Machine-learning estimates, not calculations

## Fd-3m NdPt2(111) on Pm-3m NdZn(100)
ML-r2SCAN+rVV10 results
work of separation W$_{sep}$: 3 J/m^2

## K$_2$S (110) covered by Mo$_5$Si$_3$ (101)
ML-r2SCAN+rVV10 results
remark: this method failed a lab check: work of separation
work of separation W$_{sep}$: 1.19 J/m^2

## P3221 SiO2(10-10) on P21/m ZrSe3(001)
ML-r2SCAN+rVV10 results
work of separation W$_{sep}$: 0.46 J/m^2

## SnO (001) covered by NaYS$_2$ (10-14)
ML-r2SCAN+rVV10 results
work of separation W$_{sep}$: 0.49 J/m^2